Predictions of a model fitted to DFT for possibly hypothetical materials (not simulated directly):

crystal & space group & system & functional & result \\
\hline
Gd2 S3 Sb2 Te2 Ti2 & P-1, triclinic & - & ML-DFT-r2SCAN & rigidity modulus 32.3 GPa \\
F8 Fr7 K1 & P1, triclinic & (1-21)-oriented surface, from the bulk band edges & ML-DFT-r2SCAN & ionisation energy 5.08 eV \\
As4 Sb1 Tm8 & C2/m, monoclinic & - & ML-r2SCAN+rVV10 & free-carrier plasma frequency 1.88 eV \\
Sr3P2O8 (0001) [R-3m] on top of CaF2 (111) [Fm-3m] & - & - & ML-r2SCAN+rVV10 with HSE06 band edges & valence band step from the substrate to the film 3.69 eV \\
As1 Cu2 Pd1 Rh4 & Pmc2_1, orthorhombic & - & ML-r2SCAN, from the Fermi surface & mean free-carrier plasma frequency ωpl 3.49 eV \\
ZnSiAs2 (110) [I-42d] on top of NaTlO2 (10-14) [R-3m] & - & - & ML-r2SCAN+rVV10 with HSE06 band edges & valence band step from the substrate to the film 1.96 eV \\
Au3Pt4Ga & R3m & (0001) surface & ML-DFT-r2SCAN & surface formation energy 0.98 J/m² \\
As1 La3 S6 & Cmc2_1, orthorhombic & - & ML-r2SCAN+rVV10 & average lattice thermal conductivity κL at 300 K without isotope scattering (Boltzmann transport equation, r2SCAN) 1.25 W/(m K) \\
Ag2 Ca1 Se2 & Pnma, orthorhombic & (210)-oriented surface & ML-RPBE & RPBE-calculated oxygen adsorption energy ΔE_O* 1.51 eV \\
Ge5 Se2 & I4/mmm, tetragonal & - & ML-PBEsol + SOC & electron-phonon resistivity at 300 K 44.5 micro-ohm cm \\
non-crystalline Ge22As20Se43S15 (at.%) & - & - & an ML model of a learned potential & density ρ 3.85 g cm⁻³ \\
h-BN monolayer in contact with Pt (100) & - & - & ML-r2SCAN+rVV10 & rigid work of separation 0.52 J/m² \\